compound & functional & conduction offset (film less substrate) [eV] \\
\hline
NiBr2(0001) (R-3m) on a K2S(111) (Fm-3m) substrate & ML-r²SCAN+rVV10 with HSE06 band edges & -1.89 \\
SnTe(100) (Fm-3m) on a BiInO3(010) (Pna21) substrate & ML-r²SCAN+rVV10 with HSE06 band edges & -0.76 \\
CdZnTe2(100) (P-4m2) [zincblende (110)] on a SrF2(111) (Fm-3m) substrate & ML-r²SCAN+rVV10 with HSE06 band edges & -2.78 \\
Pnma LaAsTe(101) on R-3m GeSb2Te4(0001), fit 2 & ML-r²SCAN+rVV10 with HSE06 band edges & 0.44 \\